Values estimated by a neural network

According to ML-r²SCAN+U, Mn3Al6V5Ga3O30 (P-1) has a bulk modulus K of 185 GPa.
At the ML-r²SCAN with HSE06's shift level, glassy Pb30.8Te7.3Bi4.1Ba3.2O54.6 (remark: a learned potential made the glass; this method failed a lab check) shows an estimated E_g (Tauc) of 2.80 eV.
According to ML-r²SCAN+rVV10, amorphous Ge10Se90 (remark: a learned potential made the glass) has an energy of formation ΔE_f of 0.00 eV atom⁻¹.
According to ML-DFT (r2SCAN), the (1 1 1) surface plane of Na3DyN2 (Ia-3) (remark: 4f levels left out) has an ionization potential (IP) of 2.09 eV.
At the ML-r²SCAN+rVV10 with HSE06 band edges level, a monoclinic Pd7Se2(001)/orthorhombic Cs2Se3(010) Schottky contact (remark: this method failed a lab check) shows an n-type Schottky barrier of 0.52 eV.
At the ML-DFT (r2SCAN) level, RbAl2F7 (P2/m) shows a formation enthalpy of -3.73 eV atom⁻¹.
At the ML-r²SCAN with HSE06's shift level, amorphous BiYON (26.8 at.% Bi, 19.4 at.% Y, 22.6 at.% O and 31.2 at.% N) (remark: a learned potential made the glass; this method failed a lab check) shows an estimated E_g (Tauc) of 2.18 eV.
According to ML-r²SCAN+rVV10 with HSE06 band edges, CaFe2O4-type SrIn2O4(100) on a hexagonal Li3P(0001) substrate has a valence band discontinuity ΔE_v (positive if higher in SrIn2O4) of -2.72 eV.
At the ML-r²SCAN+U level, BaCuCrF7 (P21) shows a CBM effective mass of 19.3 m_0.
At the ML-r²SCAN+rVV10 level, Y4BiAsTe2 (P2/m) shows an estimated electronic band gap of 0.00 eV.
At the ML-r²SCAN with hybrid band edges level, amorphous Co2Sn2O7 on 4H-SiC (remark: a learned potential made the glass; this method failed a lab check) shows a conduction band discontinuity (Co2Sn2O7 relative to 4H-SiC) of -1.39 eV.
According to ML-DFT (r2SCAN), MgNbGaCuPt2 (Cmmm) has a bulk modulus K of 164 GPa.
According to ML-DFT (r2SCAN), the (1 0 2) surface plane of Y4GaSe2S (I-42m) has an electron work function of 2.99 eV.
At the ML-r²SCAN+rVV10 level, the ML WSSe (S side down)/Tl(0001) interface shows an unrelaxed separation energy per unit area of 0.45 J/m^2.
At the ML-DFT (r2SCAN) level, Na3TlSn8S16 (I-4) shows a modulus of rigidity of 11.0 GPa.
According to ML-DFT (r2SCAN), SrScF6 (P2221) has an effective mass of holes of 10.6 m_0.